# Surrogate-model predictions for real and hypothetical materials (not simulated directly)

## tetragonal Sm5Ir2Bi (I4/mcm)
ML-DFT-r2SCAN results
E_f: -0.83 eV/atom

## triclinic Y2Sc2Te3Se2S2 (011) (P-1)
ML-DFT-r2SCAN results
ionization potential: 5.59 eV

## monoclinic K2MoF5 (C2/c), oxygen replacing fluorine (O_F), in the growth that favours it most
ML-r2SCAN with HSE06 band edges results
remark: further charges may be stable
midgap formation energy: 0.79 eV

## P63/mmc Zr(10-11) on P42/nmc ZrO2(100)
ML-r2SCAN+rVV10 results
remark: this method failed a lab check
work per unit area to separate the interface into two free surfaces: 2.42 J/m^2